Output of a DFT surrogate (not first-principles results)

According to ML-r2SCAN+rVV10, a-TeO$_2$-WO$_3$-GeO$_2$ (molar ratio 55:26:19) (remark: a learned potential made the glass) has an energy of formation ΔE$_f$ of -1.56 eV per atom. According to ML-r2SCAN+rVV10 with HSE06 band edges, $\mathrm{Li_{Mg}}$ in ordered Mg$_{0.75}$Zn$_{0.25}$Te in P-43m, No. 215 (remark: further charges may be stable) has an acceptor ionization energy (0/−) of 0.54 eV. According to ML-r2SCAN, La$_2$RhAu in P2$_1$/m, No. 11 has a plasma frequency of 3.98 eV. According to ML-r2SCAN, La$_4$Pt$_3$Ga in Pmm2, No. 25 has an intrinsic resistivity at 300 K of 57 μΩ-cm.